{"compound": "CdF4Na2", "space_group": "Pbam, #55", "system": "T = 300 K", "method": "ML-r2SCAN", "isotopically pure lattice thermal conductivity [W/(m K)]": 2.3}
{"compound": "Bi2O6S", "space_group": "Pca21, #29", "system": "temperature: 300", "method": "ML-r2SCAN", "mean lattice thermal conductivity with one isotope of each element at 300 K by the Boltzmann equation in r2SCAN [W/(m K)]": 1.2}
{"compound": "ScSe3Si", "space_group": "R-3, #148", "method": "ML-r2SCAN", "mean lattice thermal conductivity with one isotope of each element at 300 K by the Boltzmann equation in r2SCAN [W/(m K)]": 7}
{"compound": "Rb2MnCo4Ni2AuS10", "space_group": "P-1", "system": "at 300 K", "method": "ML-r2SCAN", "isotopically pure lattice thermal conductivity [W/(m K)]": 1.7}